According to ML-r2SCAN+rVV10 on a learned potential's paths, S migration by the vacancy mechanism in HgS (F-43m) (path: the easiest) has a migration barrier of 0.7 eV.
According to ML-r2SCAN on a learned potential's paths, As migration by the interstitial mechanism in PtAs2 (P6222) (path: the easiest) has a migration barrier of 0.7 eV.
According to ML-r2SCAN+rVV10 on a learned potential's paths, migration of the gold interstitial in Au₃₁CuS₁₆ (No. 166) (ion charge: 2, path: the easiest) has a migration barrier of 0.5 eV.
According to ML-HSE06 on a learned potential's paths, calcium vacancy hopping in ZnCa₃O₄ (No. 8) (ion charge: 2, path: the easiest) has a migration barrier of 0.8 eV.
According to ML-HSE06 on a learned potential's paths, migration of the barium interstitial in ThBaTe₃ (No. 62) (ion charge: 1, path: the easiest) has a migration barrier of 0.6 eV.
According to ML-HSE06 on a learned potential's paths, migration of the nickel interstitial in Ni₅K₃Br₆F₇ (No. 11) (ion charge: 2, path: the easiest) has a migration barrier of 0.9 eV.
At the ML-r2SCAN on a learned potential's paths level, hafnium vacancy hopping in Mo₂Be₆Hf₁₂N₃ (No. 87) (path: the easiest) shows a migration barrier of 1.9 eV.
At the ML-r2SCAN on a learned potential's paths level, migration of the sulfur interstitial in ordered BeSe₀.₂₅S₀.₇₅ (No. 215) (path: the easiest) shows a migration barrier of 0.5 eV.
At the ML-r2SCAN+rVV10 on a learned potential's paths level, migration of the sulfur interstitial in ordered Mg₀.₅Cd₀.₅S (No. 26) (path: the easiest) shows a migration barrier of 0.6 eV.
According to ML-r2SCAN on a learned potential's paths, fluorine vacancy hopping in Mg₂PO₄F (No. 15) (ion charge: -1, path: the easiest) has a migration barrier of 1.0 eV.
According to ML-r2SCAN on a learned potential's paths, oxygen vacancy hopping in BiScO₃ (No. 194) (ion charge: -2, path: the easiest) has a migration barrier of 0.7 eV.
At the ML-r2SCAN+rVV10 on a learned potential's paths level, migration of the bismuth interstitial in BiSb (bismuth antimonide) (No. 216) (ion charge: 3, path: the easiest) shows a migration barrier of 0.3 eV.
At the ML-HSE06 on a learned potential's paths level, nickel vacancy hopping in Ni₃Ga₂O₆ (No. 58) (ion charge: 2, path: the easiest) shows a migration barrier of 1.1 eV.
At the ML-r2SCAN+rVV10 on a learned potential's paths level, mercury vacancy hopping in HgSe (mercury selenide) (No. 216) (path: the easiest) shows a migration barrier of 0.7 eV.
At the ML-r2SCAN on a learned potential's paths level, Zr migration by the interstitial mechanism in Zr2In (Pnma) (path: the easiest) shows a migration barrier of 0.3 eV.
At the ML-r2SCAN on a learned potential's paths level, tin vacancy hopping in SnTa₃C₂ (No. 194) (path: the easiest) shows a migration barrier of 0.8 eV.
At the ML-r2SCAN on a learned potential's paths level, silicon vacancy hopping in AlSi₂ (No. 166) (path: the easiest) shows a migration barrier of 0.4 eV.
At the ML-r2SCAN on a learned potential's paths level, La migration by the interstitial mechanism in LaAc2O6 (P-31m) (charge: 2, path: the easiest) shows a migration barrier of 1.2 eV.
According to ML-HSE06 on a learned potential's paths, polonium vacancy hopping in Ca₂K₂PoO₆ (No. 12) (ion charge: 1, path: the easiest) has a migration barrier of 2.0 eV.
According to ML-r2SCAN on a learned potential's paths, aluminum vacancy hopping in Al₄Be₅Y₉C (No. 55) (path: the easiest) has a migration barrier of 1.7 eV.
At the ML-HSE06 on a learned potential's paths level, barium vacancy hopping in Al₂Ba₃As₄ (No. 186) (ion charge: 2, path: the easiest) shows a migration barrier of 0.8 eV.
At the ML-r2SCAN on a learned potential's paths level, scandium vacancy hopping in Ga₃Sc₅ (No. 193) (path: the easiest) shows a migration barrier of 0.8 eV.
At the ML-r2SCAN on a learned potential's paths level, O migration by the vacancy mechanism in AcBi16Sc15O48 (R3) (charge: -2, path: the easiest) shows a migration barrier of 0.7 eV.
According to ML-r2SCAN on a learned potential's paths, migration of the manganese interstitial in Fe₂Zn₃Mn₂B (No. 160) (path: the easiest) has a migration barrier of 0.5 eV.
At the ML-r2SCAN on a learned potential's paths level, O migration by the vacancy mechanism in Ca3Ru2O7 (Ccce) (path: the easiest) shows a migration barrier of 1.6 eV.
At the ML-r2SCAN on a learned potential's paths level, Ag migration by the vacancy mechanism in Ti3AgC2 (P63/mmc) (path: the easiest) shows a migration barrier of 0.5 eV.
At the ML-HSE06 on a learned potential's paths level, oxygen vacancy hopping in Pb₁₀CoCaO₁₂ (No. 5) (ion charge: -2, path: the easiest) shows a migration barrier of 0.7 eV.
According to ML-HSE06 on a learned potential's paths, manganese vacancy hopping in MnZnSrSe₃ (No. 63) (ion charge: 1, path: the easiest) has a migration barrier of 1.0 eV.
According to ML-r2SCAN on a learned potential's paths, Co migration by the vacancy mechanism in Zn3CoAl8O16 (P-4m2) (charge: 3, path: the easiest) has a migration barrier of 1.4 eV.
According to ML-HSE06 on a learned potential's paths, migration of the arsenic interstitial in ordered GaP₀.₂₅As₀.₇₅ (No. 215) (path: the easiest) has a migration barrier of 0.7 eV.
According to ML-r2SCAN on a learned potential's paths, nickel vacancy hopping in NiTh₂Si₃ (No. 69) (path: the easiest) has a migration barrier of 2.1 eV.
According to ML-r2SCAN on a learned potential's paths, magnesium vacancy hopping in In₃Mg₅ (No. 193) (path: the easiest) has a migration barrier of 0.5 eV.